{"formula": "RuOs2O6", "sg": "Pbcn, #60", "case": "(221) surface plane", "xc": "ML-r2SCAN", "adsorption energy of OH by r2SCAN [eV]": -0.34}
{"formula": "Cs3AsBr6", "sg": "R3", "xc": "ML-r2SCAN", "formation energy [eV/atom]": -1.40}
{"formula": "V6BiP", "sg": "Cm, #8", "xc": "ML-PBEsol", "shear modulus [GPa]": 77}
{"formula": "Mg3TiPd12", "sg": "P4/mmm", "case": "(101) surface", "xc": "ML-PBEsol", "work function [eV]": 4.56}
{"formula": "YMg4Ga2", "sg": "P42/mnm, #136", "xc": "ML-r2SCAN", "plasma frequency [eV]": 3.91}
{"formula": "In0.0625Ga0.9375As0.125Sb0.875/CdSe0.125S0.875 grown on InP(001)", "xc": "ML-HSE06 + spin-orbit coupling", "remark": "this method failed a lab check", "electron barrier from the first layer into the second [eV]": -0.64}
{"formula": "Li3Mg7Mn3Be4N16", "sg": "Pmn21, #31", "case": "point defect Li_Mg", "xc": "ML-r2SCAN with HSE06 band edges", "remark": "further charges may be stable", "transition level above valence band (0/-1) [eV]": 0.53}
{"formula": "cubic Mg2Ge (111)/tetragonal Sr2ZnN2 (110) interface", "xc": "ML-r2SCAN+rVV10 with HSE06 band edges", "valence offset (film less substrate) [eV]": 1.41}
{"formula": "YGe2C2", "sg": "P4/mbm, #127", "xc": "ML-r2SCAN", "remark": "without LO-TO splitting", "highest zone-center phonon [cm-1]": 845}
{"formula": "Tm2CdPb3", "sg": "Cmmm, #65", "xc": "ML-r2SCAN", "shear modulus [GPa]": 25.1}
{"formula": "glassy MgO-GeO2-Al2O3-CaO (molar ratio 50.8:28.7:10.5:9.9)", "xc": "ML-r2SCAN with HSE06's shift", "remark": "a learned potential made the glass; this method failed a lab check", "predicted Tauc gap [eV]": 4.45}
{"formula": "orthorhombic As2O5 (100) grown on monoclinic ZrSe3 (001)", "xc": "ML-r2SCAN+rVV10", "remark": "this method failed a lab check", "work of separation [J/m²]": 0.29}